Surrogate-model predictions

ML-HSE06 run on monoclinic hafnium(IV) oxide [P21/c], pair made of oxygen on the hafnium site and vanadium in an interstitial position (remark: shallow levels aren't counted) finished: trap level Et − Ev (−2/−3) = 4.54 eV